At the ML-r2SCAN+rVV10 level, Cd(0001) bonded to Si3N4(10−10) (α-silicon nitride structure) (remark: this method failed a lab check) shows a work of separation of 1.30 J/m².
According to ML-r2SCAN+rVV10, Fe(110) bonded to Sc2Si2O7(110) (thortveitite type) (remark: this method failed a lab check) has a work of separation of 1.24 J/m².
At the ML-r2SCAN+rVV10 level, Ni(111) on NiSi(111) (MnP structure) (remark: this method failed a lab check) shows a work of separation of 3.93 J/m².
At the ML-r2SCAN+rVV10 level, Au(111) on Ca-ended CaSnO3(010) (orthorhombic perovskite structure) (remark: this method failed a lab check) shows a work of separation of 0.81 J/m².
At the ML-r2SCAN+rVV10 level, NiAl(110) on PbO(001) (litharge structure) (remark: this method failed a lab check) shows a work of separation of 0.55 J/m².
At the ML-r2SCAN+rVV10 level, Pt(001) bonded to TiO2(101) (anatase structure) (remark: this method failed a lab check) shows a work of separation of 1.01 J/m².
According to ML-r2SCAN+rVV10, Zn(0001) bonded to N-ended Ta2N(0001) (ε-Fe2N type) (remark: this method failed a lab check) has a work of separation of 0.97 J/m².
At the ML-r2SCAN+rVV10 level, NiAl(110) on Si-ended CoSi(111) (FeSi structure) (remark: this method failed a lab check) shows a work of separation of 3.11 J/m².
According to ML-r2SCAN+rVV10, Mg(0001) on Sr-ended SrHfO3(101) (orthorhombic perovskite structure) (remark: this method failed a lab check) has a work of separation of 0.80 J/m².
At the ML-r2SCAN+rVV10 level, RuAl(110) on In2O3(110) (bixbyite structure) (remark: this method failed a lab check) shows a work of separation of 2.05 J/m².
At the ML-r2SCAN+rVV10 level, TiAl(101) bonded to TiN(110) (rock salt type) (remark: this method failed a lab check) shows a work of separation of 3.46 J/m².
According to ML-r2SCAN+rVV10, Bi(0001) bonded to YAlO3(100) (orthorhombic perovskite type) (remark: this method failed a lab check) has a work of separation of 0.42 J/m².
According to ML-r2SCAN+rVV10, CuAu(101) on Al2O3(0001) (corundum structure) (remark: this method failed a lab check) has a work of separation of 1.07 J/m².
According to ML-r2SCAN+rVV10, Sb(0001) bonded to PtSi(111) (MnP type) (remark: this method failed a lab check) has a work of separation of 1.01 J/m².
At the ML-r2SCAN+rVV10 level, CuZn(110) bonded to TaN-ended Ta2N(−12−11) (ε-Fe2N type) (remark: this method failed a lab check) shows a work of separation of 3.15 J/m².
According to ML-r2SCAN+rVV10, Ba(110) bonded to In2O3(110) (bixbyite structure) (remark: this method failed a lab check) has a work of separation of 2.28 J/m².
According to ML-r2SCAN+rVV10, NiAl(110) bonded to CaWO4(001) (scheelite type) (remark: this method failed a lab check) has a work of separation of 0.51 J/m².
At the ML-r2SCAN+rVV10 level, Ni(111) bonded to RuO2(110) (rutile type) (remark: this method failed a lab check) shows a work of separation of 2.49 J/m².
At the ML-r2SCAN+rVV10 level, Co(0001) bonded to HfO2(−111) (baddeleyite structure) (remark: this method failed a lab check) shows a work of separation of 1.39 J/m².
According to ML-r2SCAN+rVV10, Pd(001) bonded to Nb2C(0001) (anti-CdI2 type) (remark: this method failed a lab check) has a work of separation of 5.50 J/m².
According to ML-r2SCAN+rVV10, Ni(111) bonded to HfN(110) (rock salt type) (remark: this method failed a lab check) has a work of separation of 3.91 J/m².
At the ML-r2SCAN+rVV10 level, Sr(111) bonded to Ga2O3(0001) (corundum structure) (remark: this method failed a lab check) shows a work of separation of 2.15 J/m².
According to ML-r2SCAN+rVV10, Sn(100) on CaF2(110) (fluorite structure) (remark: this method failed a lab check) has a work of separation of 0.33 J/m².
At the ML-r2SCAN+rVV10 level, AgMg(110) bonded to TaN(10−10) (tungsten carbide structure) (remark: this method failed a lab check) shows a work of separation of 1.64 J/m².